Machine-learning estimates for materials that may not exist (not simulated directly)

Formula  Symmetry  Method  Electrical resistivity at 300 K [μΩ cm]
ScZn2Ga2  I4/mmm, No. 139  ML-r2SCAN  14.9
HfPd2  P21/m, No. 11  ML-r2SCAN  26.5
SrIrSi  Cmce, No. 64  ML-r2SCAN  45.3
YRh3B2  P31c, No. 159  ML-r2SCAN  44.9
ZrAs2  Pnma  ML-r2SCAN  51
ZrFeNiAl  R3, No. 146  ML-r2SCAN  57
NbV5C3  C2/m, No. 12  ML-PBEsol + spin-orbit coupling  36.6
ZrSc3Pd20  Cmmm, No. 65  ML-PBEsol  14.2
Ti3WAl2  P-3m1  ML-r2SCAN  60
ZrYSn  Pnma  ML-r2SCAN  91
Sc9Mn6Ir12Au5  P4/m, No. 83  ML-PBEsol  53
Fe2Co9Ge7  P63/mmc, No. 194  ML-r2SCAN  49
MgZr4C5  I4/m  ML-PBEsol  17.8
Pt6Ga2Be  P-62m, No. 189  ML-PBEsol  20.7
Hf2Sc5V3Ge7  Cm, No. 8  ML-r2SCAN  111
Sn2GaC  P63/mmc  ML-PBEsol + spin-orbit coupling  13.6
Sc5Ga4  Cmce, No. 64  ML-r2SCAN  88
HfNiCu  Cmcm  ML-r2SCAN  15.8
Li3Rh2  R-3m, No. 166  ML-r2SCAN  13.3
LaNbMnGe2  I-4m2, No. 119  ML-r2SCAN  85
Ba5Sn4  C2/m  ML-r2SCAN  175
Sc6N2S  I-4m2, No. 119  ML-PBEsol  68
Sc6Fe2In  Immm, No. 71  ML-r2SCAN  162
YRu2Ge2  I4/mmm, No. 139  ML-r2SCAN  18.8
Ca3La  P-4b2  ML-PBEsol + spin-orbit coupling  85
Y2CdMo4Au3N7  R3c, No. 161  ML-r2SCAN  45.3
Sc5Co2Al3  Cmcm  ML-r2SCAN  118
Ga6PtAl2  P-62m, No. 189  ML-PBEsol + spin-orbit coupling  21.1
LaCuIn2  I4/mmm, No. 139  ML-r2SCAN  35.7
BaBi3  C2/m, No. 12  ML-r2SCAN  116
Ti6CN3  P21/m, No. 11  ML-PBEsol  65
Mg3HfMo4  I213, No. 199  ML-r2SCAN  43.7